{"compound": "Cd2AlGaGe2N6", "space_group": "I-42d, no. 122", "method": "ML-DFT-r2SCAN", "ε_elec from r2SCAN": 5.65}
{"compound": "Zn2Si5O12", "space_group": "P21", "method": "ML-DFT-r2SCAN", "optical dielectric constant": 2.44}
{"compound": "Sc2GeSb6S13", "space_group": "Cmcm, no. 63", "method": "ML-HSE06, on the structure from rev-vdW-DF2", "ε∞ (HSE06)": 10.0}
{"compound": "orthorhombic Sm2TiO5", "method": "ML-HSE06, on the structure from r²SCAN+rVV10", "ε∞ (HSE06)": 3.97}
{"compound": "Sr3SiO5 (tristrontium silicate)", "space_group": "P-43m, no. 215", "method": "ML-DFT-r2SCAN", "optical dielectric constant": 3.07}
{"compound": "SrSe3O8", "space_group": "P4_2/m, no. 84", "method": "ML-DFT-HSE06", "optical dielectric constant": 3.23}
{"compound": "CdAs2O6 (cadmium metaarsenate)", "space_group": "P-31m, no. 162", "method": "ML-PBEsol+U", "optical dielectric constant": 4.06}
{"compound": "NH4InF4", "space_group": "P4_2/mbc, no. 135", "method": "ML-r²SCAN and r²SCAN+rVV10", "optical dielectric constant": 2.27}
{"compound": "Cs2BeSnTe4", "space_group": "P1", "method": "ML-DFT-r2SCAN", "ε_elec from r2SCAN": 5.44}
{"compound": "Na2MnBr4", "space_group": "Cmmm, no. 65", "method": "ML-r²SCAN+U and HSE06", "optical dielectric constant": 2.98}
{"compound": "TiSiSe4", "space_group": "Cmc2_1, no. 36", "method": "ML-DFT-r2SCAN", "ε_elec from r2SCAN": 10.1}
{"compound": "Sr3HfGe2O9", "space_group": "P-3m1, no. 164", "method": "ML-r²SCANh", "optical dielectric constant": 3.91}
{"compound": "BaMg2CrO5", "space_group": "I4/mcm, no. 140", "method": "ML-DFT-HSE06", "optical dielectric constant": 3.70}
{"compound": "BaZr2MoO7", "space_group": "Cm, no. 8", "method": "ML-DFT-r2SCAN", "ε_elec from r2SCAN": 5.47}
{"compound": "AgFe2BTe4", "space_group": "I-42m, no. 121", "method": "ML-r²SCAN+rVV10 and PBEsol+U", "optical dielectric constant": 12.7}
{"compound": "Ca2InGeBi3O11", "space_group": "P2_1/c, no. 14", "method": "ML-DFT-r2SCAN", "optical dielectric constant": 5.72}